Within ML-r2SCAN+rVV10, the MgBeSe2 (001) surface in No. 129 (from the bulk band edges) is found to have an ionisation energy of 5.69 eV.
Within ML-r²SCAN, Zr0.54Si0.28Hf0.18O2 glass (remark: a learned potential made the glass) is found to have a DC dielectric constant of 15.6.